# A fitted model's guesses for materials that may not exist (not first-principles results)

When amorphous Ge29Ga18S40Se13 is calculated with ML-r2SCAN+D3 (remark: a learned potential made the glass), the estimated band gap Eg excluding band-tail states is 1.83 eV.
When non-crystalline Si34As12Te32Se22 (at.%) is calculated with ML-HSE06 hybrid DFT (remark: a learned potential made the glass), the estimated band gap Eg excluding band-tail states is 2.02 eV.
When non-crystalline Ge27Sb31Se42 (at.%) is calculated with ML-r2SCAN+D3 (remark: a learned potential made the glass), the estimated band gap Eg excluding band-tail states is 1.18 eV.
When amorphous Al50Y37Ga13 oxide is calculated with ML-HSE06 hybrid DFT (remark: a learned potential made the glass), the estimated band gap including tail states is 5.05 eV.
We ran ML-HSE06 hybrid DFT on non-crystalline Ge49Si9Sb26S16 (at.%) (remark: a learned potential made the glass) and found that its estimated band gap Eg excluding band-tail states is 1.44 eV.
We ran ML-HSE06 hybrid DFT on non-crystalline Al2O3–SiO2–La2O3 (50.8 mol% Al2O3, 38.7 mol% SiO2, 10.5 mol% La2O3) (remark: a learned potential made the glass) and found that its estimated band gap including tail states is 5.49 eV.
We ran ML-r2SCAN+D3 on amorphous Ge26Sb8Se40Te26 (remark: a learned potential made the glass) and found that its estimated band gap Eg excluding band-tail states is 1.28 eV.
We ran ML-r2SCAN meta-GGA on amorphous Mg62C38 oxynitride with 40% N (remark: a learned potential made the glass) and found that its estimated band gap including tail states is 2.97 eV.
We ran ML-r2SCAN meta-GGA on non-crystalline TiO2–SiO2–Y2O3 (64.9 mol% TiO2, 27 mol% SiO2, 8.1 mol% Y2O3) (remark: a learned potential made the glass) and found that its estimated band gap including tail states is 3.04 eV.
When non-crystalline Ge33Sb10Se57 (at.%) is calculated with ML-r2SCAN+D3 (remark: a learned potential made the glass), the estimated band gap Eg excluding band-tail states is 1.56 eV.
We ran ML-r2SCAN+D3 on non-crystalline Al22Ga10As36Te24Se8 (at.%) (remark: a learned potential made the glass) and found that its estimated band gap Eg excluding band-tail states is 1.60 eV.
When amorphous Si54Sc24Sr22 oxynitride with 22% N is calculated with ML-HSE06 hybrid DFT (remark: a learned potential made the glass), the estimated band gap including tail states is 4.42 eV.
When amorphous Mg38Si34Ti15Al13 oxide is calculated with ML-r2SCAN meta-GGA (remark: a learned potential made the glass), the estimated band gap including tail states is 3.33 eV.
When non-crystalline Ge45As27Sb28 (at.%) is calculated with ML-HSE06 hybrid DFT (remark: a learned potential made the glass), the estimated band gap Eg excluding band-tail states is 1.39 eV.
We ran ML-HSE06 hybrid DFT on non-crystalline As22Sb24Te46Se8 (at.%) (remark: a learned potential made the glass) and found that its estimated band gap Eg excluding band-tail states is 1.32 eV.
When non-crystalline Al2O3–SiO2–Y2O3 (43.2 mol% Al2O3, 40 mol% SiO2, 16.8 mol% Y2O3) is calculated with ML-HSE06 hybrid DFT (remark: a learned potential made the glass), the estimated band gap including tail states is 5.51 eV.